Surrogate-model predictions

According to ML-predicted r2SCAN, interstitial O atoms in the -2 charge state in GaSb in F-43m (zinc-blende) has a migration barrier of 1.54 eV.

At the ML-estimated HSE06 level, Mg_int with charge +2 in SnO (tetragonal) shows a migration barrier of 0.66 eV.

At the ML-estimated HSE06 level, As-site C with an adjacent As vacancy carrying total charge -2 in zinc-blende AlAs shows a migration energy of 2.62 eV.

According to ML-predicted r2SCAN, Mo(i) in charge state +1 in ZnO (wurtzite) has an activation energy for migration of 0.8 eV.

At the estimated HSE06 level, the +3 state of Fe atom at an interstitial site in zinc-blende GaAs shows a rate-limiting migration barrier of 0.91 eV.

According to ML-estimated r2SCAN, F_Si bound to a nearest-neighbour Si vacancy in NiSi in Pnma (orthorhombic) has a hopping barrier for long-range diffusion of 1.48 eV.

At the ML-predicted HSE06 level, Al hopping via vacancies in ZrO2 in P42/nmc (tetragonal, on Zr's site, paired with a vacancy of Zr, charge -5) shows an activation energy for migration of 2.89 eV.

At the ML-r2SCAN level, mobile interstitial Mo, q = +2 in TiO2 (anatase) shows a long-range migration barrier of 1.45 eV.

At the ML-predicted r2SCAN level, vacancy-assisted Si on Zn sites (with V_Zn) with charge 0 in zinc-blende ZnSe shows a rate-limiting migration barrier of 1.9 eV.

At the ML-predicted r2SCAN level, Ru in interstitial configuration with charge +1 in In2O3 (bixbyite) shows an energy barrier for diffusion (excluding formation) of 1.6 eV.

According to estimated r2SCAN, indium migration by the interstitial mechanism in SnO2 in P42/mnm (rutile, charge +1) has a kinetic barrier to long-range diffusion of 0.55 eV.

According to estimated HSE06, interstitial Re carrying total charge +1 in 3C-SiC has a migration enthalpy of 2.31 eV.

According to estimated r2SCAN, the interstitial Pd atom carrying total charge 0 in GeO2 (rutile) has a diffusion barrier of 0.38 eV.

At the ML-estimated HSE06 level, Au atom at an interstitial site [+1] in monoclinic HfO2 shows a migration barrier of 2.39 eV.

According to ML-predicted r2SCAN, the 0 state of the Co interstitial in ZnTe in F-43m (zinc-blende) has a hopping barrier for long-range diffusion of 0.31 eV.

At the ML-estimated HSE06 level, interstitially diffusing Pt in charge state 0 in zinc-blende ZnS shows a migration barrier of 0.83 eV.

At the surrogate r2SCAN level, the 0 state of Te_i in β-Ga2O3 shows a diffusion barrier of 0.44 eV.

At the ML-estimated r2SCAN level, vacancy-mediated tungsten diffusion in Al2O3 in C2/m (θ-phase, on Al's site, paired with a vacancy of Al, charge 0) shows an activation energy for migration of 3.02 eV.

According to ML-predicted r2SCAN, the interstitial Co atom in the +3 charge state in bixbyite Y2O3 has an energy barrier for diffusion (excluding formation) of 1.55 eV.

According to ML-predicted r2SCAN, vacancy-assisted As on Pt sites (with V_Pt) in Pt in Fm-3m (fcc) has a kinetic barrier to long-range diffusion of 0.94 eV.

At the estimated r2SCAN level, interstitial He in TiC (rock-salt) shows a hopping barrier for long-range diffusion of 1.37 eV.